Machine-learning estimates, not calculations

When Imma NiFe2O4(100) [spinel (110)] on Fm-3m NaF(100) is calculated with estimated r2SCAN+rVV10, the interfacial work of separation is 0.61 J/m².
We ran estimated r2SCAN+rVV10 on Chevrel-phase Mo3Te4(01-12) covered by hexagonal MoC(11-20) and found that its interfacial work of separation is 1.66 J/m².
When the ζ-Fe2N-type Mo2C(110)/Rh(001) interface is calculated with estimated r2SCAN+rVV10 (remark: this method has passed no lab check, and failed one on pairs that react), the interfacial work of separation is 4.98 J/m².
When antiperovskite Ti3InN(111) covered by antifluorite Rh2P(111) is calculated with estimated r2SCAN+rVV10, the interfacial work of separation is 3.69 J/m².